These calculated values have been blurred a little, so none is exact

Task: estimate the approximate HSE06 result for F on O's site next to N on O's site in beta-Ga2O3 in C2/m (remark: F_O–N_O(+4) may not be converged).
Answer: (+4/+2) level measured from the valence band maximum 0.33 eV

Task: estimate the approximate HSE06 result for interstitial H adjacent to Mg substituting for Al in α-Al2O3 in R-3c.
Answer: binding energy associated with Mg_Al(-1) + H_i(+1) → Mg_Al–H_i(0) 0.88 eV

Task: estimate the approximate HSE06 result for aluminum on the hafnium site paired with tantalum on the hafnium site in polar orthorhombic HfO2 (remark: the host may rearrange around Al_Hf(+1)).
Answer: binding energy (positive if they attract) (Fermi level at the host's own trapped hole's level) -0.29 eV

Q: What does approximate HSE06 give for C substituting for As next to As substituting for Ga in zinc-blende GaAs in F-43m?
A: The location of ε(0/-1) above the valence band edge is 1.25 eV.

Q: What does approximate HSE06 give for Y substituting for Zr in HfZrO4 in Pc (an ordered alloy)?
A: The transition level above valence band (0/-1) is 0 eV.

Q: What does approximate HSE06 give for the Ta-on-Zr substitution and Sc on the Zr sublattice side by side in monoclinic ZrO2?
A: The thermodynamic charge transition level (0/-1) from the valence band is 4.63 eV.

Task: estimate the approximate HSE06 result for Al on Si's site next to Mg on Si's site in beta-Si3N4.
Answer: binding energy (positive if they attract) (Fermi level at mid-gap) -1.63 eV

Task: estimate the approximate HSE06 result for hafnium on the silicon site paired with an extra, interstitial lithium atom in alpha-quartz SiO2.
Answer: Fermi-level-dependent binding energy at mid-gap -0.1 eV

Q: What does approximate HSE06 give for Sc on Si's site next to interstitial F in 4H-SiC in P63mc?
A: The binding energy with the Fermi level at the conduction band's bottom is 0.21 eV.

Q: What does approximate HSE06 give for the first-neighbour pair formed by Bi substituting for Si and one C atom in an interstitial position in diamond cubic Si in Fd-3m (remark: the host may rearrange around Bi_Si–C_i(0))?
A: The binding energy (positive if they attract) (between neutral defects) is 1.26 eV.

Q: What does approximate r2SCAN give for Ca(In) diffusing via V(In) with charge -4 in In2O3 in Ia-3 (bixbyite) (remark: The guest and the vacancy have formal charges of one sign, so they may repel, and be kept together only by the definition)?
A: The energy barrier for diffusion (excluding formation) (in all three dimensions) is 1.7 eV.

Q: What does approximate HSE06 give for a nearest-neighbor pair of a V_N vacancy and oxygen on the nitrogen site in 2H-AlN?
A: The binding energy (positive if they attract) (O_N(+1) + v_N(0) → O_N–v_N(+1)) is 0.42 eV.

Q: What does approximate HSE06 give for C interstitial with charge +2 in In0.5Ga0.5As, with In and Ga in alternate (001) planes (the real alloy is mostly random)?
A: The energy barrier for diffusion (excluding formation) (within the (0 0 1) plane) is 0.83 eV.

Task: estimate the approximate r2SCAN result for Li atom at an interstitial site with charge +1 in Y2O3 (bixbyite).
Answer: migration barrier (in all three dimensions) 0.62 eV

Q: What does approximate HSE06 give for a vacancy of O next to interstitial H in antiferrodistortive SrTiO3 (remark: sensitive to the host's soft mode; the perfect host can distort, which the reference lacks)?
A: The binding energy associated with v_O(+2) + H_i(+1) → v_O–H_i(+3) is -0.48 eV.

Q: What does approximate HSE06 give for the V_O-H_i pair in hexagonal La2O3 (remark: the atom fills the vacancy)?
A: The binding energy for v_O(+2) + H_i(-1) → v_O–H_i(+1) is 1.59 eV.

Q: What does approximate HSE06 give for a nearest-neighbor pair of a missing O atom and substitutional Hf on the In sublattice in InGaZnO4 in P2/m (an ordered alloy)?
A: The binding energy (positive if they attract) (Hf_In(+1) + v_O(+2) → Hf_In–v_O(+3)) is -0.27 eV.

Task: estimate the approximate r2SCAN result for B substituting Si and migrating via a Si vacancy in CoSi2 in Fm-3m (fluorite-type).
Answer: activation energy for migration (in all three dimensions) 1.44 eV

Q: What does approximate HSE06 give for a single Li atom replacing Zn as a nearest neighbour of Sn occupying one Zn site in wurtzite ZnO (remark: at or just beyond a band edge in HSE06)?
A: The transition level for +1/0 relative to the VBM is 2.53 eV.

Q: What does approximate r2SCAN give for interstitially diffusing Si, q = +2 in litharge-type SnO (remark: r2SCAN's barrier changed by +0.76 eV from the smaller supercell to the larger, so it may not be converged in the cell's size; The r2SCAN search in 216 sites also met a path whose top is at only about 1.3 eV)?
A: The rate-limiting migration barrier (within the (0 0 1) plane) is 1.81 eV.

Task: estimate the approximate HSE06 result for a nearest-neighbor pair of a H_i interstitial and a vacancy on the Hf site in hafnon, HfSiO4 (remark: v_Hf–H_i(-5) may not be converged).
Answer: transition level for -3/-5 relative to the VBM 7.2 eV

Task: estimate the approximate HSE06 result for the N_Ge-V_Ge pair in germanium.
Answer: neutral-state association energy 1.25 eV

Task: estimate the approximate HSE06 result for a V_B vacancy in zinc-blende BAs.
Answer: ε(0/-1) above the valence band maximum 0.58 eV

Q: What does approximate HSE06 give for migration of interstitial B in MoS2 in P63/mmc (bulk 2H, charge +1)?
A: The hopping barrier for long-range diffusion (within the (0 0 1) plane) is 0.82 eV.

Task: estimate the approximate HSE06 result for As on C's site next to B on C's site in C in Fd-3m.
Answer: binding energy (positive if they attract) (between neutral defects) 5.7 eV

Task: estimate the approximate HSE06 result for the nearest-neighbour configuration of F occupying one O site and the N_O substitutional defect in rhombohedral LaAlO3.
Answer: neutral binding energy 4.19 eV

Task: estimate the approximate HSE06 result for the H interstitial adjacent to a vacancy on the O sublattice in rutile SnO2.
Answer: reaction energy gain for v_O(+2) + H_i(+1) → v_O–H_i(+3) -1.13 eV

Task: estimate the approximate HSE06 result for Ag on Zn's site next to Na on Zn's site in zinc-blende ZnS.
Answer: binding energy (positive if they attract) (Ag_Zn(0) + Na_Zn(-1) → Ag_Zn–Na_Zn(-1)) 0.1 eV

Q: What does approximate HSE06 give for Cu migration by the interstitial mechanism in YF3 in Pnma (orthorhombic, charge +1)?
A: The migration barrier (along [0 1 0]) is 0.5 eV.

Task: estimate the approximate r2SCAN result for Cu interstitial [+1] in zircon, ZrSiO4.
Answer: migration barrier (along [0 0 1]) 0.31 eV

Task: estimate the approximate HSE06 result for N on O's site next to a vacancy of O in rutile GeO2.
Answer: +1/-1 thermodynamic level below the CBM 0.81 eV

Task: estimate the approximate HSE06 result for an As_N substitution next to a S_N substitution in wurtzite GaN.
Answer: binding energy, neutral complex from neutral partners -0.2 eV